Machine-learning estimates, not calculations

formula; symmetry; system; method; fixed-charge binding energy for Be_Hf(+1) + Sn_Hf(0) → Be_Hf–Sn_Hf(+1) [eV]
monoclinic HfO2; P21/c; Be_Hf-Sn_Hf complex; ML-HSE06; 0.38